Estimated by a model fitted to DFT

AgCuS (001) on an AgScSe2 (10-10) substrate by surrogate r²SCAN+rVV10 → work of interfacial separation 1.4 J/m²
P63/mmc Os(0001) on Pm-3m KMgH3(110) by surrogate r²SCAN+rVV10 (remark: this method failed a lab check: work of separation) → work of interfacial separation 1.7 J/m²
TaGe2 (0001) on a Mo3B2 (110) substrate by surrogate r²SCAN+rVV10 → work of interfacial separation 4.2 J/m²
film of Hf (0001) on anti-rutile-structured Ti2N (111) by surrogate r²SCAN+rVV10 (remark: this method has passed no lab check, and failed one on pairs that react) → work of separation (WoS) 3.6 J/m²
Ni3Se2 (01-12) on a PdAs2 (100) substrate by surrogate r²SCAN+rVV10 → work of interfacial separation 1.5 J/m²
Pt3Si (110) on a HfSi2 (001) substrate by surrogate r²SCAN+rVV10 → work of interfacial separation 3.8 J/m²
ScPt3 (111) on a TaIr3 (111) substrate by surrogate r²SCAN+rVV10 → work of interfacial separation 5.4 J/m²
TaC (100) on a Cr (100) substrate by surrogate r²SCAN+rVV10 → work of interfacial separation 2.5 J/m²
Ir (110) on a ScNi2 (100) substrate by surrogate r²SCAN+rVV10 → work of interfacial separation 5.1 J/m²
P6/mmm BaAg5(11-21) on Fm-3m Cu(111) by surrogate r²SCAN+rVV10 → work of interfacial separation 2.1 J/m²
BAs (111)B on a BaTe (100) substrate by surrogate r²SCAN+rVV10 → work of interfacial separation 0.6 J/m²
AgMg(110) on NbC(001) (rock salt structure) by surrogate r²SCAN+rVV10 (remark: this method has passed no lab check, and failed one on pairs that react) → work of separation (WoS) 1.6 J/m²
TiAl (110) on a MgF2 (110) substrate by surrogate r²SCAN+rVV10 (remark: this method failed a lab check: work of separation) → work of interfacial separation 0.6 J/m²
Ta2Se3 (10-1) on a KO (010) substrate by surrogate r²SCAN+rVV10 (remark: this method failed a lab check: work of separation) → work of interfacial separation 0.4 J/m²
Fm-3m ScB12(111) on P63/mmc Mg(10-10) by surrogate r²SCAN+rVV10 → work of interfacial separation 3.9 J/m²
I4/mmm Gd2BiO2(001) on I-42m Cu2CdGeTe4(103) by surrogate r²SCAN+rVV10 (remark: this method failed a lab check: work of separation) → work of interfacial separation 2.2 J/m²
ScNi2 (110) on a Ti5Si4 (001) substrate by surrogate r²SCAN+rVV10 → work of interfacial separation 4.2 J/m²
YCo5 (10-10) on a CoPt (001) substrate by surrogate r²SCAN+rVV10 → work of interfacial separation 4.2 J/m²
I4/mcm KN3(112) on Pbca PdSe2(001) by surrogate r²SCAN+rVV10 → work of interfacial separation 0.3 J/m²
ZrMo2 (110) on a Cu3Au (110) substrate by surrogate r²SCAN+rVV10 → work of interfacial separation 4 J/m²
CuTe (001) on a SnO2 (101) substrate by surrogate r²SCAN+rVV10 (remark: this method failed a lab check: work of separation) → work of interfacial separation 0.4 J/m²
TiH2 (101) on a TiB2 (10-12) substrate by surrogate r²SCAN+rVV10 → work of interfacial separation 3.4 J/m²
Co2FeGa (111) on a BaO2H2 (001) substrate by surrogate r²SCAN+rVV10 (remark: this method failed a lab check: work of separation) → work of interfacial separation 1.2 J/m²
Ni3Se2 (10-11) on a Nb21S8 (110) substrate by surrogate r²SCAN+rVV10 → work of interfacial separation 3.2 J/m²